ML-r2SCAN predicts that a neutral missing sodium atom (V_Na) in CuNa2PS4 (I-4) (Na-rich) has a formation energy of 2.50 eV. an ML model of the study of a defect (r²SCAN, against HSE06's band edges) gives a titanium-for-aluminum substitution (Ti_Al) in AlZnAsSe (R3m) (remark: further charges may be stable) a defect formation energy E_f (EF at midgap, most favorable chemical potentials) of 1.73 eV. ML-r2SCAN gives AlCu3O6 (P41) an E_f of -1.20 eV/atom. ML-r²SCAN+rVV10 predicts that double-layer Sn2As2Te5 (remark: this method failed a lab check) has an interfacial work of separation of 0.346 J/m^2. ML-RPBE predicts that a (01-18)-oriented GaBi2Se4 surface (R-3m) has a CO adsorption energy using the revised PBE functional of Hammer, Hansen and Nørskov of -0.10 eV. ML-r2SCAN predicts that Ca0.06Si0.76H0.18 glass (1.966 g/cc) (remark: a learned potential made the glass) has a static dielectric constant ε0 of 12.9. ML-r²SCAN+rVV10 with HSE06 band edges gives the Ta(111) [Im-3m]/SnF4(001) [I4/mmm] interface (remark: this method failed a lab check) an n-type SBH of 0.01 eV. ML-r²SCAN+rVV10 predicts that Ta0.64Sb0.04S0.32 glass (remark: a learned potential made the glass) has an energy of formation of -0.49 eV/atom. ML-r2SCAN gives the YGe/CdSe(000-1) interface an interface energy E_int of -1.38 J/m^2. ML-r²SCAN+rVV10 with HSE06 band edges gives Si(110) [Fd-3m] with a Te(10-10) [P3121] overlayer, fit 2 a VBO (Te − Si) of 0.51 eV. ML-r²SCAN with HSE06 band edges predicts that TaIr on H-terminated diamond(110) (remark: this method failed a lab check) has an n-type SBH of 4.76 eV. ML-r²SCAN+rVV10 predicts that PtCoO2(11−20) covered by Cr(110) (remark: this method failed a lab check) has an ideal work of separation (W_sep) of 3.82 J/m^2. ML-HSE06 + spin-orbit coupling predicts that the GaSb–In0.25Al0.6875Ga0.0625As heterointerface on a (110) AlAs substrate (remark: this method failed a lab check) has a VBO (GaSb − In0.25Al0.6875Ga0.0625As) of 1.44 eV. ML-r²SCAN+rVV10 gives a (010)-oriented BeRb2Se2 surface (Ibam) a surface formation energy of 0.25 J/m^2. ML-DD-RSH-CAM with spin-orbit coupling predicts that Ba2SrAs2O8 (R-3m) has an estimated VBM–CBM gap of 8.28 eV. ML-r2SCAN predicts that Si0.77La0.11Sr0.08Sc0.04O1.85 glass (remark: a learned potential made the glass) has a ΔEf of -3.07 eV/atom.